Values estimated by a neural network for materials that may not exist (not calculations):

ML-HSE06 + spin-orbit coupling run on InAlN (In fraction 0.3125)/InN grown on ZnO(10−10) (remark: this method failed a lab check) finished: valence band offset ΔE_v (positive if lower in the second layer) = -0.81 eV
ML-HSE06 + spin-orbit coupling run on Hg0.0625Cd0.9375S/AlAs on Ge(110) (remark: this method failed a lab check) finished: valence band offset ΔE_v (positive if lower in the second layer) = -0.87 eV
ML-HSE06 + spin-orbit coupling run on In₀.₈₁₂₅Al₀.₁₂₅Ga₀.₀₆₂₅As/In₀.₇₅Al₀.₂₅As₀.₇₅Sb₀.₂₅ grown on GaSb(001) (remark: this method failed a lab check) finished: valence band offset ΔE_v (positive if lower in the second layer) = -0.12 eV
ML-HSE06 + spin-orbit coupling run on Ga₀.₃₁₂₅Al₀.₆₈₇₅Sb₀.₆₈₇₅P₀.₃₁₂₅/In₀.₁₂₅Al₀.₀₆₂₅Ga₀.₈₁₂₅As₀.₁₈₇₅P₀.₈₁₂₅ grown on GaAs(001) (remark: this method failed a lab check) finished: valence band offset ΔE_v (positive if lower in the second layer) = 0.72 eV
ML-HSE06 + spin-orbit coupling run on InPSb (Sb fraction 0.0625)/MgS grown on Zn₀.₆₈₇₅Cd₀.₃₁₂₅Se(001) (remark: this method failed a lab check) finished: valence band offset ΔE_v (positive if lower in the second layer) = 2.25 eV
ML-HSE06 + spin-orbit coupling run on AlN/In₀.₀₆₂₅Al₀.₁₈₇₅Ga₀.₇₅N grown on GaN(0001) (remark: this method failed a lab check) finished: valence band offset ΔE_v (positive if lower in the second layer) = -0.46 eV
ML-HSE06 + spin-orbit coupling run on SiGe (Ge fraction 0.5)/SiGe (Ge fraction 0.1875) grown on In₀.₁₂₅Ga₀.₈₇₅As(001) (remark: this method failed a lab check) finished: valence band offset ΔE_v (positive if lower in the second layer) = 0.15 eV
ML-HSE06 + spin-orbit coupling run on AlAs/In0.25Al0.625Ga0.125As0.1875P0.8125 on GaAs0.25P0.75(110) (remark: this method failed a lab check) finished: valence band offset ΔE_v (positive if lower in the second layer) = 0.23 eV